Output of a DFT surrogate for materials that may not exist.

According to ML-r2SCAN+rVV10, K₂Sn₂Se₅ (C2/c) has a density-of-states mass md* for holes of 2.97 m_e.
According to ML-r2SCAN with HSE06 band edges, a Sb_Sn center in chalcopyrite-type ZnSnSb₂ (in the growth that favours it most) (remark: further charges may be stable) has a formation energy in the +1 charge state with the Fermi level at the valence band maximum of 0.38 eV.